Neither calculated nor measured, every value below is a machine-learned model's estimate of what the named method would find. Some random noise has been added.

The ML-predicted r2SCAN segregation energy per atom (most stable interface position minus a position inside the semiconductor) for the Cl_i defect at the buried interface of La$_2$O$_3$-covered Si (100) (remark: an idealized interface; a learned potential made the glass) is -5.27 eV.
The ML-predicted r2SCAN functional places the bulk-to-interface segregation energy for Ru at an interstitial site at an interface site in the VIr$_3$/SiGe (110) stack (remark: an idealized interface) at -1.45 eV.
Q: What is the ML-predicted r2SCAN interface segregation energy for Sn on a host lattice site at an interface site in the VRh$_3$/Si (111) stack (remark: an idealized interface)? A: about -0.83 eV.
The entry for substitutional H on the Se site paired with one Pd atom in place of a host Mo atom at nearest-neighbour distance in 1L MoSe$_2$ records the ML-predicted HSE06 binding energy (cost of moving the two defects far apart, all species neutral) as 2.2 eV.
